Estimated by a model fitted to DFT

| Crystal | Method | Remark | Work of separation [J/m^2] |
|---|---|---|---|
| cubic AlP(110) covered by β-NaN3(11-20) | surrogate r²SCAN+rVV10 | - | 0.7 |
| orthorhombic Co2Si(001) covered by tetragonal W5Si3(110) | surrogate r²SCAN+rVV10 | - | 4.5 |
| orthorhombic CrB(111) covered by orthorhombic CoGe2(110) | surrogate r²SCAN+rVV10 | - | 3.3 |
| orthorhombic YSi(001) covered by orthorhombic HfTe5(010) | surrogate r²SCAN+rVV10 | - | 1 |
| Fm-3m Pt(100) on Cmcm ScSi(010) | surrogate r²SCAN+rVV10 | - | 4.6 |
| orthorhombic K2PtS2(011) covered by fcc Co(110) | surrogate r²SCAN+rVV10 | this method failed a lab check: work of separation | 1.3 |
| cubic SrZrO3(110) covered by cubic Rb2Se(110) | surrogate r²SCAN+rVV10 | - | 0.8 |
| F-43m GaAs(100) on P-43m Cu3NbS4(100) | surrogate r²SCAN+rVV10 | - | 1 |